ML-r²SCAN+rVV10 with HSE06 band edges gives the Cs2PtC2(10-10)/TlBiS2(10-14) heterointerface a valence band offset ΔEv (positive if lower in TlBiS2) of 1.06 eV.
ML-r²SCAN+rVV10 with HSE06 band edges predicts that the MgTa2O6(100)/hexagonal BN(0001) heterointerface has a valence band offset ΔEv (positive if lower in BN) of -2.31 eV.
ML-r²SCAN+rVV10 with HSE06 band edges gives the FeSi(100)/Te(10-10) heterointerface a valence band offset ΔEv (positive if lower in Te) of -0.67 eV.
ML-r²SCAN+rVV10 with HSE06 band edges predicts that I4/mmm Ca4Sb2O(001) on Fd-3m Ge(100), fit 2 has a valence band offset ΔEv (positive if lower in Ge) of -0.75 eV.
ML-r²SCAN+rVV10 with HSE06 band edges predicts that the ZnSiO3(110)/rhombohedral Al2O3(0001) heterointerface has a valence band offset ΔEv (positive if lower in Al2O3) of -0.68 eV.
ML-r²SCAN+rVV10 with HSE06 band edges gives the CdTe(110)/RbLuSe2(10-14) heterointerface a valence band offset ΔEv (positive if lower in RbLuSe2) of 0.19 eV.
ML-r²SCAN+rVV10 with HSE06 band edges gives the KNbO3(010)/Si2N2O(110) heterointerface a valence band offset ΔEv (positive if lower in Si2N2O) of -1.33 eV.
ML-r²SCAN+rVV10 with HSE06 band edges predicts that the MgCl2(0001)/Pd3P2S8(0001) heterointerface has a valence band offset ΔEv (positive if lower in Pd3P2S8) of -1.83 eV.
ML-r²SCAN+rVV10 with HSE06 band edges predicts that the Bi2Te3(0001)/ZnTiO3(0001) heterointerface has a valence band offset ΔEv (positive if lower in ZnTiO3) of 1.32 eV.
ML-r²SCAN+rVV10 with HSE06 band edges predicts that the SrIn2P2(0001)/CuSbS2(001) heterointerface has a valence band offset ΔEv (positive if lower in CuSbS2) of 0.82 eV.
ML-r²SCAN+rVV10 with HSE06 band edges predicts that the Al2Ge2O7(100)/trigonal La2O3(0001) heterointerface has a valence band offset ΔEv (positive if lower in La2O3) of -1.13 eV.
ML-r²SCAN+rVV10 with HSE06 band edges gives the monoclinic Al2O3(100)/InGaSb2(001) [zincblende (100)] heterointerface a valence band offset ΔEv (positive if lower in InGaSb2) of -4.24 eV.
ML-r²SCAN+rVV10 with HSE06 band edges gives the BaMoO4(001)/SrTiO3(110) heterointerface, fit 2 a valence band offset ΔEv (positive if lower in SrTiO3) of -1.43 eV.
ML-r²SCAN+rVV10 with HSE06 band edges gives R3c Ag3AsSe3(11-20) on Fd-3m Ge(111) a valence band offset ΔEv (positive if lower in Ge) of -0.50 eV.
ML-r²SCAN+rVV10 with HSE06 band edges gives the hexagonal BN(0001)/Ca2Si(100) heterointerface a valence band offset ΔEv (positive if lower in Ca2Si) of -4.56 eV.
ML-r²SCAN+rVV10 with HSE06 band edges predicts that the Na2Se(110)/Ba2TiO4(10-1) heterointerface has a valence band offset ΔEv (positive if lower in Ba2TiO4) of 1.56 eV.
ML-r²SCAN+rVV10 with HSE06 band edges predicts that the Ca2Si(011)/BiO2(100) heterointerface has a valence band offset ΔEv (positive if lower in BiO2) of 2.10 eV.
ML-r²SCAN+rVV10 with HSE06 band edges predicts that C2/c CaGa4O7(100) on I4/mmm Ca4Sb2O(001) has a valence band offset ΔEv (positive if lower in Ca4Sb2O) of -3.47 eV.
ML-r²SCAN+rVV10 with HSE06 band edges gives the SiGe(110)/BaO(100) heterointerface a valence band offset ΔEv (positive if lower in BaO) of 1.61 eV.
ML-r²SCAN+rVV10 with HSE06 band edges gives Pbca PdSe2(001) on Fm-3m MgSe(100) a valence band offset ΔEv (positive if lower in MgSe) of 0.40 eV.
ML-r²SCAN+rVV10 with HSE06 band edges gives the B6P(10-11)/YN(100) heterointerface, fit 2 a valence band offset ΔEv (positive if lower in YN) of -1.12 eV.
ML-r²SCAN+rVV10 with HSE06 band edges predicts that the CaTe(100)/AlSb(110) heterointerface has a valence band offset ΔEv (positive if lower in AlSb) of -0.67 eV.
ML-r²SCAN+rVV10 with HSE06 band edges gives the MgSiN2(010)/GaAs(111)B heterointerface, fit 2 a valence band offset ΔEv (positive if lower in GaAs) of -1.78 eV.
ML-r²SCAN+rVV10 with HSE06 band edges predicts that the MgI2(0001)/Gd3BO3(100) (C2/m) heterointerface (remark: 4f levels left out) has a valence band offset ΔEv (positive if lower in Gd3BO3) of -3.77 eV.
ML-r²SCAN+rVV10 with HSE06 band edges predicts that the Ag2SO4(011)/Ba3P4(110) heterointerface has a valence band offset ΔEv (positive if lower in Ba3P4) of -2.15 eV.
ML-r²SCAN+rVV10 with HSE06 band edges predicts that the CaIn2P2(0001)/Pd3P2S8(0001) heterointerface has a valence band offset ΔEv (positive if lower in Pd3P2S8) of 1.84 eV.
ML-r²SCAN+rVV10 with HSE06 band edges gives the AlInP2(100) [zincblende (110)]/ZnCr2O4(100) heterointerface a valence band offset ΔEv (positive if lower in ZnCr2O4) of 1.40 eV.
ML-r²SCAN+rVV10 with HSE06 band edges gives the Bi2Te3(0001)/Bi2S3(100) heterointerface a valence band offset ΔEv (positive if lower in Bi2S3) of 0.63 eV.
ML-r²SCAN+rVV10 with HSE06 band edges gives the ZnCl2(010)/NaI(100) heterointerface a valence band offset ΔEv (positive if lower in NaI) of -1.58 eV.
ML-r²SCAN+rVV10 with HSE06 band edges predicts that the Rb2O(110)/AlP(110) heterointerface has a valence band offset ΔEv (positive if lower in AlP) of 0.23 eV.
ML-r²SCAN+rVV10 with HSE06 band edges predicts that F-43m CdTe(100) on I-42d CuBS2(110) has a valence band offset ΔEv (positive if lower in CuBS2) of 0.88 eV.
ML-r²SCAN+rVV10 with HSE06 band edges predicts that the NaHoS2(0001)/NaH(100) heterointerface (remark: 4f levels left out) has a valence band offset ΔEv (positive if lower in NaH) of -0.04 eV.